Estimates, from a fitted model

# ML-estimated T_m [K]
Ca2Mg(BS3)2 is 1200
HgCu6Fe2V6O25 is 1300
CoGaO3 is 1800
AuSb is 720
NiHg3I8 is 560
Ir3NdB2 is 2400
PtP is 1400
Sn3Fe2 is 1100
ordered In0.5Ga0.5 is 350
Hf3GdTe6H39 is 500
rhombohedral Rb0.06K0.06CoO2 [R-3m] is 1200
Nd2K is 850
Ni3Pr2Ge4C7N12 is 1200
Os8Sn9Y26 is 1700
GdRb3Cl6 is 1000
Ba2Cd2GeAs4 is 1300